Estimates, from a fitted model

Each compound, then its ML-estimated refractive index n
Ba0.31Sr0.3069Ca0.38Mg0.0031F2: 1.45
K7Ti3FeO11: 1.75
CsKH4S2P2O6: 1.60